Compound & Space group & Theory & C66 [GPa] \\
\hline
Ag6Sr5Ca & Immm & ML-DFT-r2SCAN & 15 \\
ZrRh & P4/mmm & ML-DFT-r2SCAN & 26 \\
monoclinic As$_4$PdO$_9$ & P2/c & ML-DFT-r2SCAN & 15 \\
Ba15V4Zn5Ir6W & Cmc21 & ML-DFT-r2SCAN & 10 \\
orthorhombic GdIr$_3$ & Imma & ML-DFT-r2SCAN & 93 \\
triclinic BiMgO(AsO$_4$) & P$\bar{1}$ & ML-DFT-r2SCAN & 39 \\
orthorhombic ScNiGa & Pnma & ML-DFT-r2SCAN & 35 \\
orthorhombic NiZn$_3$Ga & Cmcm & ML-DFT-r2SCAN & 60 \\